Approximate values: calculated results with some random noise added.

The conduction band offset ΔE_c (positive if lower in HfPdSn) obtained with approximate r2SCAN+rVV10 with HSE06 band edges for Te₂SO₇(010) on top of HfPdSn(100) is 1.02 eV.
The approximate HSE06 hybrid DFT value of the donor level (1+/0) above E_v for a complex of a vacant Al site and a vacant N site in AlN is about 2.2 eV.
With approximate r2SCAN+rVV10, the ideal work of separation (W_sep) for Immm Nb3B4(001) on P63/mmc Mo2GaC(10-10) is about 3.6 J/m².
The approximate HSE06 hybrid DFT number for the association energy (isolated defects minus complex) for neutral pair from neutral constituents of a complex of substitutional Sr on the La site and a vacant La site in hexagonal La₂O₃ (remark: the host may rearrange around Sr_La–v_La(0); the host may rearrange around v_La(0)) is about 1.1 eV.
The approximate r2SCAN+rVV10 with HSE06 band edges value of the valence band offset ΔE_v (positive if lower in Bi₂Te₃) for Bi2Te3 on In2Se3-oct (remark: this method failed a lab check: barrier for holes) is -1.04 eV.
If you need the n-type Schottky barrier height for a ScH₂ contact to Si(001) (remark: this method failed its lab check), approximate r2SCAN with HSE06 band edges gives 0.37 eV.
For Zn on Sn's site next to Zn on Sn's site in rutile SnO2 (P42/mnm) (remark: the host may rearrange around Zn_Sn–Zn_Sn(0)), the association energy (isolated defects minus complex) for Zn_Sn× + Zn_Sn× → (Zn_Sn–Zn_Sn)× expected from approximate PBE0 is about 2.3 eV.
For a system consisting of a complex of substitutional F on the O site and substitutional Ti on the Zr site in m-ZrO₂, the approximate r2SCAN meta-GGA lowest energy found at a separation of 3.61 Å relative to the nearest-neighbor pair (charge state +1) is 0.05 eV.
For reference, the approximate r2SCAN meta-GGA E_m (3D, upper bound) for Au migration by the interstitial mechanism in GaN (P63mc, wurtzite, charge +1) is about 1.43 eV.
The short answer is that the approximate HSE06 hybrid DFT conduction band offset ΔE_c (positive if lower in GaSb) for the InAs/GaSb(001) interface is about -0.8 eV.
Estimated site energy w.r.t. the main interface site (substitutional, bulk-like Si) for S in place of Ge or Si at the interface of Si0.5Ge0.5 on Si(001) (1.69×10¹⁴ per cm²) (remark: the alloy is an ordered stand-in) (approximate r2SCAN meta-GGA): about 0.1 eV.
Going by approximate HSE06 hybrid DFT, the highest saddle-point energy for solute jumps for migration of the Cu_Zn–Vac_Zn pair in ZnTe (triply negative) (remark: The guest and the vacancy have formal charges of one sign, so they may repel, and be kept together only by the definition) should be 0.5 eV.
The association energy (isolated defects minus complex) for E_F = E_v + E_g/2 obtained with approximate HSE06 hybrid DFT for a complex of substitutional C on the N site and substitutional S on the N site in c-BN is 0.83 eV.
For Hf hopping between interstitial positions in α-quartz GeO₂ (P3₁21, doubly positive) (remark: The program warned of excitonic_instability at the lowest form or on the highest hop, so an electronic state may not be the lowest; At the highest saddle the closed shell isn't the lowest electronic state), the barrier to migration in the [0 0 1] direction at the approximate HSE06 hybrid DFT level of theory is about 3.23 eV.
The approximate r2SCAN meta-GGA data give the unrelaxed W_sep for the Cr₃Mo/amorphous SiO₂ interface (remark: a learned potential made the glass) as about 1.51 J/m².
For Al on amorphous SiO2 (remark: a learned potential made the glass), the approximate r2SCAN meta-GGA unrelaxed W_sep is about 0.70 J/m².
The highest saddle-point energy for solute jumps for migration of the Cl_O–Vac_O pair in bixbyite Sc₂O₃ (Ia3̄, singly positive) (remark: At the lowest form or the saddle a carrier is only weakly bound, and spreads over much of the supercell), according to approximate r2SCAN meta-GGA, is 1.9 eV.
The entry for a complex of substitutional Mg on the Ga site and substitutional Zn on the Ga site in β-Ga₂O₃ records the approximate HSE06 hybrid DFT association energy (isolated defects minus complex) for Mg_Ga′ + Zn_Ga× → (Mg_Ga–Zn_Ga)′ as about -0.05 eV.
